Within ML-r2SCAN, Rh2IrSb3 (Cmmm) is found to have a universal anisotropy factor AU of 0.5.

As1 Ba2 Hf1 N3 Ti1 (#2) was studied in ML-r2SCAN, where its universal anisotropy factor AU equals 1.5.